formula, symmetry, system, theory, result
GeIn₂Te, I-42d, -, ML-r²SCAN, direction-averaged phonon thermal conductivity of the isotopically pure crystal at 300 K from the Boltzmann transport equation with r2SCAN 5.6 W/m-K
Cr₂NiSe₈Sr, P-1, at 300 K, ML-r2SCAN+U, lattice thermal conductivity κ_pure of isotopically pure material 1.12 W/m-K
H2Si2O3, Ccc2, at 300 K, ML-r²SCAN, lattice thermal conductivity κ_pure of isotopically pure material 4.3 W/m-K
BaSr4CaAsIrO12, C2, at 300 K, ML-r²SCAN, lattice thermal conductivity κ_pure of isotopically pure material 1.46 W/m-K
C₉H₁₁BO₄, P-1, -, ML-r2SCAN+rVV10, direction-averaged phonon thermal conductivity of the isotopically pure crystal at 300 K from the Boltzmann transport equation with r2SCAN 1.69 W/m-K
CaS₄Zn₃, I-42m, at 300 K, ML-r²SCAN, lattice thermal conductivity κ_pure of isotopically pure material 5.1 W/m-K
Pt₁₆S₁₅Sn₁₆, R3, temperature: 300, ML-r²SCAN, direction-averaged phonon thermal conductivity of the isotopically pure crystal at 300 K from the Boltzmann transport equation with r2SCAN 5.7 W/m-K
Cs3VO3S, Pnma, temperature: 300, ML-r2SCAN+rVV10, direction-averaged phonon thermal conductivity of the isotopically pure crystal at 300 K from the Boltzmann transport equation with r2SCAN 0.49 W/m-K
PbSe₂, Pa-3, at 300 K, ML-r²SCAN, lattice thermal conductivity κ_pure of isotopically pure material 0.54 W/m-K
InNaTe₂, I4/mcm, at 300 K, ML-r2SCAN+rVV10, lattice thermal conductivity κ_pure of isotopically pure material 0.85 W/m-K
Be2Si2As3P, C2, -, ML-r²SCAN, direction-averaged phonon thermal conductivity of the isotopically pure crystal at 300 K from the Boltzmann transport equation with r2SCAN 94 W/m-K
Bi2GeO5, Cmc21, -, ML-r²SCAN, direction-averaged phonon thermal conductivity of the isotopically pure crystal at 300 K from the Boltzmann transport equation with r2SCAN 1.58 W/m-K
AsGaGe₂, I-42d, -, ML-r2SCAN+rVV10, direction-averaged phonon thermal conductivity of the isotopically pure crystal at 300 K from the Boltzmann transport equation with r2SCAN 31.3 W/m-K
ordered ZnSe₀.₅S₀.₅, R3m, at 300 K, ML-r²SCAN, lattice thermal conductivity κ_pure of isotopically pure material 18.2 W/m-K
As₂BaCa₂O₈, P2₁/c, -, ML-r²SCAN, direction-averaged phonon thermal conductivity of the isotopically pure crystal at 300 K from the Boltzmann transport equation with r2SCAN 1.13 W/m-K
Ta₆H₁₇C₂N₃O₅, P2₁, -, ML-r²SCAN, direction-averaged phonon thermal conductivity of the isotopically pure crystal at 300 K from the Boltzmann transport equation with r2SCAN 4.7 W/m-K
BiSSbSe₂, P-6m2, at 300 K, ML-r²SCAN, lattice thermal conductivity κ_pure of isotopically pure material 1.71 W/m-K
Be₄MgSe₄Te, P2₁, at 300 K, ML-r2SCAN+rVV10, lattice thermal conductivity κ_pure of isotopically pure material 27.0 W/m-K
AgInSSe, Cc, at 300 K, ML-r2SCAN+rVV10, lattice thermal conductivity κ_pure of isotopically pure material 0.57 W/m-K
AgAt₃Sr, Pnma, at 300 K, ML-r2SCAN+U, lattice thermal conductivity κ_pure of isotopically pure material 0.287 W/m-K
CrLiO₇V₂, P2₁, at 300 K, ML-r2SCAN+U, lattice thermal conductivity κ_pure of isotopically pure material 4.5 W/m-K
MnO₂Sr, P6₃mc, temperature: 300, ML-r²SCAN, direction-averaged phonon thermal conductivity of the isotopically pure crystal at 300 K from the Boltzmann transport equation with r2SCAN 6.3 W/m-K
In₄PtS₈, P4/mbm, -, ML-r2SCAN+rVV10, direction-averaged phonon thermal conductivity of the isotopically pure crystal at 300 K from the Boltzmann transport equation with r2SCAN 3.22 W/m-K
Ba₁₆Bi₄I₆O₇, Pcca, -, ML-r2SCAN+rVV10, direction-averaged phonon thermal conductivity of the isotopically pure crystal at 300 K from the Boltzmann transport equation with r2SCAN 0.71 W/m-K